# Values estimated by a neural network for materials that may not exist (not calculations)

ML-r2SCAN with hybrid band edges run on a-Zr₀.₉Tb₀.₁O₁.₉₅/GaN heterojunction (remark: a learned potential made the glass; this method failed a lab check; 4f levels left out) finished: electron barrier = 1.33 eV
ML-r2SCAN with hybrid band edges run on a-Hf₀.₇B₀.₃O₁.₈₅/Si heterojunction (remark: a learned potential made the glass; this method failed a lab check) finished: electron barrier = 1.73 eV